Machine-learning estimates, not calculations

## LuS(100) (Fm$\bar{3}$m) on top of LuRh$_2$(100) (Fd$\bar{3}$m)
estimated r²SCAN+rVV10 results
interface separation energy: 2.72 J m⁻²

## trigonal SiO2(01-11)/cubic Rb2PtCl6(100) junction
estimated r²SCAN+rVV10 results
interface separation energy: 0.2 J m⁻²